Predictions of a model fitted to DFT for possibly hypothetical materials (not calculations)

Q: What does ML-r2SCAN with HSE06's shift give for amorphous Si73Ge16Al11 oxide (remark: a learned potential made the glass; this method failed a lab check)?
A: The estimated Tauc gap is 5.97 eV.

Q: What does ML-r2SCAN with HSE06's shift give for amorphous Mg48Si29Fe23 oxide (remark: a learned potential made the glass; this method failed a lab check)?
A: The estimated Tauc gap is 4.49 eV.

Task: estimate the ML-r2SCAN with HSE06's shift result for amorphous Ge69Se19Te12 (remark: a learned potential made the glass; this method failed a lab check).
Answer: estimated Tauc gap 0.41 eV

Q: What does ML-r2SCAN with HSE06's shift give for non-crystalline 51Bi2O3–49Ta2O5 (mol%) (remark: a learned potential made the glass; this method failed a lab check)?
A: The estimated Tauc gap is 3.95 eV.

Task: estimate the ML-r2SCAN with HSE06's shift result for non-crystalline Si0.87Mg0.13O1.36N0.34 (remark: a learned potential made the glass; this method failed a lab check).
Answer: estimated Tauc gap 5.82 eV

Task: estimate the ML-r2SCAN with HSE06's shift result for amorphous As74Hf26 oxynitride with 46% N (remark: a learned potential made the glass; this method failed a lab check).
Answer: estimated Tauc gap 3.20 eV

Task: estimate the ML-r2SCAN with HSE06's shift result for amorphous Y87Ti7Nb6 oxide (remark: a learned potential made the glass; this method failed a lab check).
Answer: estimated Tauc gap 4.56 eV

Task: estimate the ML-r2SCAN with HSE06's shift result for non-crystalline Sb38As31Se31 (remark: a learned potential made the glass; this method failed a lab check).
Answer: estimated Tauc gap 0.67 eV

Task: estimate the ML-r2SCAN with HSE06's shift result for non-crystalline Si0.62Hf0.38O1.687N0.209 (remark: a learned potential made the glass; this method failed a lab check).
Answer: estimated Tauc gap 5.13 eV

Q: What does ML-r2SCAN with HSE06's shift give for amorphous Mg54Al37Se9 oxide (remark: a learned potential made the glass; this method failed a lab check)?
A: The estimated Tauc gap is 4.64 eV.

Q: What does ML-r2SCAN with HSE06's shift give for non-crystalline As35Se52S13 (remark: a learned potential made the glass; this method failed a lab check)?
A: The estimated Tauc gap is 1.63 eV.

Q: What does ML-r2SCAN with HSE06's shift give for non-crystalline 66.7TeO2–23.5Nb2O5–9.9TiO2 (mol%) (remark: a learned potential made the glass; this method failed a lab check)?
A: The estimated Tauc gap is 3.64 eV.